Within ML-HSE06, Mg3VO4 (R-3m, rhombohedral) is found to have an E_f of -2.72 eV/atom.

Hf2GaN (P6_3/mmc, hexagonal) was studied in ML-r2SCAN, where its E_f equals -1.22 eV/atom.

ZnFeAlO4 (Imma) was studied in ML-HSE06, where its high-frequency dielectric constant ε∞ equals 3.92.

The (102) surface of SrNd2Co2ThS8 (P4/mmm) was studied in ML-r2SCAN, where its specific surface energy equals 0.64 J/m^2.